Predictions of a model fitted to DFT for known or invented materials:

According to ML-r2SCAN+rVV10, Ga2BiS4 (P4/nnc) has a largest frequency gap in the phonon band structure of 30 cm^-1.

According to ML-HSE06 with spin–orbit coupling, CdTe/HgTe on GaAs0.125Sb0.875(001) has an estimated band gap of HgTe of 0.19 eV.

At the ML-r2SCAN level, Ag6GeMn2 (P-3m1) shows a formation energy per atom including spin-orbit coupling of 0.0 eV atom⁻¹.

At the ML-r2SCAN level, Nb3VMo4 (Pmmm) shows a max. plasma freq. of 7.9 eV.

According to ML-r2SCAN+rVV10, P63/mmc Zn(0001) on Pnna SnWO4(010) has an interface dipole (ID) of 0.2 eV.

According to ML-r2SCAN, NdFe2In2 (I4/mmm) has an ε′(633 nm) of 0.

According to ML-r2SCAN with spin–orbit coupling, SnMgAg2Cl6 (R3) has a valence-band linear Rashba/Dresselhaus spin-splitting coefficient of 0.098 eV Å.

According to ML-r2SCAN, Al12W (Im-3) has a specific heat capacity at constant volume cV (T = 298 K) of 0.57 kJ/(kg K).

At the ML-r2SCAN level, La4Cu7Si2OsO14 (P1) shows a maximum thickness-mode electromechanical coupling coefficient k_t² of 2.0 %.

At the ML-r2SCAN level, Pd2Pt9In (P4/mmm) shows a best-axis ρλ of 7 ×10⁻¹⁶ Ω m².

According to ML-r2SCAN, the (0001) facet of Sc2Zn4AgNaO8 (P63/mmc) (from the bulk band edges) has an electron affinity (EA) of 1.3 eV.

At the ML-r2SCAN level, HfSrMgO4 (Imma) shows a bulk-to-shear modulus ratio of 2.3.